Output of a DFT surrogate

ML-DFT-r2SCAN run on RbPbTiTaS6 [P21/m] finished: bulk modulus = 26.3 GPa
ML-r2SCAN+rVV10 run on C17H16O2W [P42/nmc] finished: CBM effective mass = 6.3 m_e
ML-r2SCAN+U run on LiAl2Mo3O8 (lithium aluminum molybdenum oxide) [R-3m] finished: E_f = -2.50 eV/atom
ML-DFT-r2SCAN run on Hf2S (hafnium sulfide) [P63/mmc] finished: resistivity ρ at 300 K = 44.2 μΩ·cm